Formula & Functional & Remark & Result \\
\hline
a-HfSiO$_4$ covered by Au$_3$Ti & ML-DFT-r2SCAN & a learned potential made the glass & work of adhesion W$_{ad}$ for rigid separation 1.14 J m-2 \\
NaCl-type neodymium monosulfide (100) with a monoclinic strontium metaniobate (010) overlayer & ML-r2SCAN+rVV10 & this method failed a lab check & interface separation energy 1.43 J m-2 \\
a-Si–Zr–O–N (26.1 at.% Si, 10.6 at.% Zr, 43 at.% O and 20.3 at.% N) & ML-r2SCAN+rVV10 & a learned potential made the glass & Young's modulus 119 GPa \\
Tl(0001) on WO3(010) (monoclinic tungsten trioxide structure) & ML-r2SCAN+rVV10 & this method failed a lab check & work of interfacial separation per unit area 0.65 J m-2 \\
L12-ordered CuAu$_3$(111) on cubic boron arsenide (110), fit 3 & ML-r2SCAN+rVV10 with HSE06 band edges & this method failed a lab check & barrier height Φ$_{Bn}$ 1.39 eV \\
V in Co at 600 K & ML-DFT-r2SCAN & - & ΔG$_{seg}$ at grain boundaries -0.18 eV \\
amorphous Ga8Ge8Te84 & ML-DFT-HSE06 & a learned potential made the glass & estimated bandgap without tail states 1.21 eV \\
amorphous As37Sc15Te48 & ML-r2SCAN with HSE06's shift & a learned potential made the glass; this method failed a lab check & estimated E$_{Tauc}$ 0.90 eV \\